Values estimated by a neural network for real and hypothetical materials

[ML-r2SCAN+rVV10] C11H11N3 (space group P-1): hole effective mass = 7 mₑ
[ML-r²SCAN] Sr4ZnRe3H31 (space group I41/amd): hole effective mass = 3.1 mₑ
[ML-r2SCAN+rVV10] HfH17C20N12 (space group P21/m): hole effective mass = 6 mₑ
[ML-r2SCAN+rVV10] C10H8F2Se2 (space group P-1): hole effective mass = 3 mₑ
[ML-r²SCAN] Li2ZrO3 (space group Immm): hole effective mass = 1.5 mₑ
[ML-r2SCAN+U] In2Ga2Sb3Mo3O20 (space group Cm): hole effective mass = 7 mₑ
[ML-r²SCAN] Na2U3Te4O18 (space group P-1): hole effective mass = 4 mₑ
[ML-r²SCAN] AsO(PO4) (space group C2/c): hole effective mass = 4 mₑ
[ML-r²SCAN] AgCa2ReN4 (space group P21): hole effective mass = 3.2 mₑ
[ML-r²SCAN] CaScRhO4 (space group Imma): hole effective mass = 2.1 mₑ
[ML-r²SCAN] Rb3Mg2F7 (space group I4/mmm): hole effective mass = 10 mₑ
[ML-r2SCAN+rVV10] Rb2AgVSe4 (space group Fddd): hole effective mass = 1.3 mₑ
[ML-r²SCAN] CuP2 (space group P21/c): hole effective mass = 0.5 mₑ
[ML-r²SCAN] Ba2CuWO6 (space group I4/mmm): hole effective mass = 1.9 mₑ
[ML-r2SCAN+rVV10] FrAmCl3 (space group I4/mcm): hole effective mass = 6 mₑ
[ML-r2SCAN+rVV10] Y2MnS4 (space group P21): hole effective mass = 3.0 mₑ